# Values estimated by a neural network for known or invented materials (not first-principles results)

We ran ML-HSE06 on trigonal AsIrO₆Zn (space group P3̄1c, #163) and found that its predicted band gap is 0.8 eV.

We ran ML-DD-r²SCANH with spin-orbit coupling on monoclinic CdCl₅HgK (space group C2/c, #15) and found that its predicted band gap is 5.3 eV.